A fitted model's guesses for real and hypothetical materials (not simulated directly):

Task: estimate the ML-r2SCAN+rVV10 with HSE06 band edges result for the YPt2 (110) [Fd-3m]/gallium phosphide (100) [F-43m] interface (remark: this method failed a lab check).
Answer: Schottky barrier Φn 1.32 eV

Task: estimate the ML-r2SCAN+rVV10 with HSE06 band edges result for the trinickel diselenide (01-12) [R32]/rubidium bromide (110) [Fm-3m] interface (remark: this method failed a lab check).
Answer: Schottky barrier Φn 2.61 eV

Q: What does ML-r2SCAN+rVV10 with HSE06 band edges give for the platinum (100) [Fm-3m]/lithium antimonide (110) [Fm-3m] interface, fit 4 (remark: this method failed a lab check)?
A: The Schottky barrier Φn is 0.62 eV.

Q: What does ML-r2SCAN+rVV10 with HSE06 band edges give for the silver (100) [Fm-3m]/digallium pentatelluride (121) [I4/m] interface (remark: this method failed a lab check)?
A: The Schottky barrier Φn is 0.68 eV.